Estimates from a network trained on simulations for real and hypothetical materials.

Q: What does ML-r2SCAN with HSE06's shift give for amorphous Si88Co8Nb4 oxide (remark: a learned potential made the glass; this method failed a lab check)?
A: The estimated Tauc optical gap is 5.26 eV.

Q: What does ML-r²SCAN give for the largely disordered AlHf/ZrO<sub>2</sub> interface (remark: a learned potential made the glass)?
A: The work per unit area to separate the interface without relaxation is 3.65 J/m2.

Task: estimate the ML-r2SCAN+rVV10 result for the calcium magnesium arsenide Ca<sub>2</sub>MgAs<sub>2</sub> [Cmc2<sub>1</sub>].
Answer: E<sub>form</sub> -1.27 eV/atom

Task: estimate the ML-r²SCAN result for a neutral vacancy on the phosphorus sublattice in Ca<sub>3</sub>GeP [Pnma] (P-rich limit).
Answer: ΔE<sub>f</sub> 2.94 eV

Task: estimate the ML-r²SCAN result for the vanadium iridium germanide V<sub>2</sub>IrGe<sub>2</sub> [Pnnm].
Answer: E<sub>form</sub> -0.38 eV/atom

Q: What does ML-r2SCAN with HSE06 band edges give for Cl on O's site in Ag2O3 [Fdd2] (remark: further charges may be stable)?
A: The trap level E<sub>t</sub> − E<sub>v</sub> (+1/0) is 1.57 eV.

Task: estimate the ML-r²SCAN result for amorphous Fe<sub>63</sub>Nb<sub>15</sub>B<sub>13</sub>Mo<sub>9</sub> (remark: a learned potential made the glass).
Answer: mass density (ρ) 7.95 g/cm^3

Task: estimate the ML-r²SCAN result for a (10-10) slab of La-Ba compound LaBa<sub>5</sub> [P6/mmm].
Answer: fluorine adsorption energy calculated with the r²SCAN functional -3.21 eV